These calculated values have been blurred a little, so none is exact

Calculations on Y at a site normally held by Zr as a nearest neighbour of the Y_Hf substitutional defect in Hf0.5Zr0.5O2 in hafnia's polar orthorhombic form, with Hf and Zr in alternate (001) planes with approximate HSE06 (remark: the host may rearrange around Y_Hf–Y_Zr(+1)) yield a +1/0 thermodynamic level (from VBM) of 1.04 eV.
Calculations on La on the Hf site paired with Nb at a Hf site in monoclinic HfO2 with approximate HSE06 yield a transition level below conduction band (+1/0) of 4.92 eV.
Calculations on O(i)^0 in BN (hexagonal) with approximate HSE06 yield a migration barrier (within the (0 0 1) plane) of 1.06 eV.
With approximate HSE06, we obtain for W_i in charge state +3 in litharge-type SnO (unpaired electrons: 1) (remark: r2SCAN's barrier changed by +0.41 eV from the smaller supercell to the larger, so it may not be converged in the cell's size) a migration energy (within the (0 0 1) plane) of 2.67 eV.